La₃PO₇ (Cm), lanthanum diffusion via vacancies, ion charge: 3, path: the easiest by ML-r²SCAN on a learned potential's paths → migration barrier Em 1.75 eV
YTmTi₂O₇ (P2/c), yttrium diffusion via vacancies, ion charge: 3, path: the easiest by ML-HSE06 on a learned potential's paths → migration barrier Em 2.48 eV